Output of a DFT surrogate for materials that may not exist.

At the ML-r²SCAN level, the (10-1) face of Rh4Al3Ru2 (P2/m, monoclinic) shows a WF of 4.68 eV. According to ML-r2SCAN+rVV10 with HSE06 band edges, single-layer phosphorene supported on Os(10-10) (remark: this method failed a lab check) has an n-type SBH of 0.59 eV. At the ML-r2SCAN with HSE06's shift level, amorphous Ge35H15Sb50 (remark: a learned potential made the glass; this method failed a lab check) shows a predicted Tauc optical gap of 0.41 eV. At the ML-r2SCAN, quasi-harmonic to first order level, SrBO3 (P2_12_12_1, orthorhombic) shows a r²SCAN orientation-averaged coefficient of linear thermal expansion at room temperature of 9.1 ppm/°C. At the ML-r²SCAN level, a-Se0.65As0.24Hf0.11 (remark: a learned potential made the glass) shows a static k value of 12.4. At the ML-r2SCAN+rVV10 level, CuZn(110) on top of ilmenite-structured MgTiO3(0001) (remark: this method failed a lab check) shows an ideal work of separation of 0.80 J/m^2. According to ML-r2SCAN with HSE06 band edges, F on S's site in NaGeS2F (P21/m) (in the growth that favours it most) (remark: further charges may be stable) has an E_form (EF at midgap) of 0.89 eV. According to ML-r2SCAN+rVV10 with HSE06 band edges, fluorine replacing sulfur in Zn4(P2S6)3 (C2/m, monoclinic) (remark: further charges may be stable) has a (1+/0) thermodynamic transition level above the valence band edge of 1.34 eV. At the ML-r²SCAN level, NaZnIn2AgSe5 (P21/m) (temperature: 300) shows an isotopically pure average lattice thermal conductivity at room temperature (r2SCAN, BTE) of 0.77 W m⁻¹ K⁻¹. According to ML-r²SCAN, SrPt6P2 (Cmmm, orthorhombic) has a plasma energy of 3.89 eV. At the ML-r²SCAN level, Sr2Au2In (Immm, orthorhombic) shows a plasma energy of 4.24 eV. At the ML-r2SCAN+rVV10 level, amorphous strontium yttrium silicon oxynitride (Sr0.75Y0.2Si0.05O0.636N0.343) (remark: a learned potential made the glass) shows an elastic modulus of 57 GPa. According to ML-HSE06, NiFe2Cl6 (Pnnm, orthorhombic) has a predicted band gap Eg of 3.40 eV. At the ML-r²SCAN level, Ti2GeTeS5O4 (P2_1/c, monoclinic) shows a predicted band gap Eg of 1.15 eV. According to ML-r2SCAN with HSE06's shift, amorphous Ge28As6Se34Te32 (remark: a learned potential made the glass; this method failed a lab check) has a predicted Tauc optical gap of 0.92 eV. At the ML-HSE06 level, Ca16H12CoN8 (P-1) shows a high-frequency dielectric constant of 4.58. At the ML-r²SCAN level, Sc5As11O23 (P1) shows a K0 of 39.1 GPa. According to ML-r²SCAN, Sr3Re on an a-HfO2 substrate (remark: a learned potential made the glass) has a W_sep (unrelaxed) of 2.61 J/m^2. According to ML-r2SCAN with HSE06 band edges, the Hf2Ni–Si(111) interface, with interfacial Ba (remark: this method failed a lab check) has an n-type SBH of 0.36 eV. At the ML-DD-RSH-CAM level, lithium replacing cadmium in ordered CdTe0.25Se0.75 (R3m, rhombohedral) (remark: further charges may be stable) shows a (0/1−) thermodynamic transition level above the valence band edge of 0.07 eV. At the ML-r²SCAN level, the (010) face of Bi2NaP2O (C2/m, monoclinic) shows a surface energy per unit area of 0.46 J/m^2. At the ML-r²SCAN level, Sr8Hf2U7O33 (Imm2, orthorhombic) shows a modulus of rigidity of 58 GPa. At the ML-HSE06 level, CoPtGa2O6 (C2/c, monoclinic) shows a high-frequency dielectric constant of 4.66. At the ML-r2SCAN+rVV10 level, Ag18Bi5WSe18 (P1, triclinic) (calculated at 300 K) shows an isotopically pure κph of 0.303 W m⁻¹ K⁻¹.